## amorphous Zr67Sr14Zn12Sb7 oxide
ML-r²SCAN+rVV10 results
remark: a learned potential made the glass
ρ: 5.34 g/cm³

## SrTi2Ir3O11 [Pn-3], neutral oxygen vacancy defect (Vac_{O}), O-rich
ML-r2SCAN results
formation enthalpy: 3.24 eV

## amorphous Sb19Ga17Se64
ML-HSE06 results
remark: a learned potential made the glass
predicted Eg excluding tail states: 1.89 eV

## RuAl(110) on top of Si-terminated RuSi(111) (caesium chloride structure)
ML-r²SCAN+rVV10 results
remark: this method failed a lab check
work of separation: 3.71 J m-2

## Hf2Co6C(111) [Fm-3m]
ML-r2SCAN results
electron work function: 4.78 eV

## Sm2MgPdO6 [P21/c]
ML-r2SCAN results
electronic part of the relative permittivity (εel): 5.42

## amorphous Sb79Sc21 oxide
ML-r2SCAN results
remark: a learned potential made the glass
E_form: -2.09 eV atom⁻¹

## amorphous SiO2/HfO2 with an oxide layer of 50% P and 50% Ta
ML-r2SCAN results
remark: a learned potential made the glass; this method failed a lab check; the HfO2 is largely crystalline
threshold voltage shift: -0.416 V

## NiPdO3 [R-3], (01-12) surface, from the bulk band edges
ML-r²SCAN+U results
VBM depth below vacuum: 6.47 eV

## La3AlSn [C2/m], (31-1) surface
ML-r2SCAN results
γ_surf: 0.83 J m-2

## HfHo2Ga [I-4m2]
ML-r2SCAN results
ħω_p: 2.90 eV

## Dy2HfO5 [C2/c]
ML-r²SCAN+rVV10 results
bulk modulus B: 156 GPa

## Sr3InN3 [Pnma]
ML-HSE06 results
predicted Eg: 1.51 eV

## ZnGeN2 [Pna21], substitutional copper on the zinc site (Cu_{Zn})
ML-HSE06 results
remark: further charges may be stable
(+/0) donor level above the valence band: 0.15 eV

## amorphous Ga7As7Te74Se12
ML-r²SCAN+D3 results
remark: a learned potential made the glass
E_form: 0.02 eV atom⁻¹

## amorphous B33Co9Fe46Hf12
ML-r2SCAN results
remark: a learned potential made the glass
ρ: 8.78 g/cm³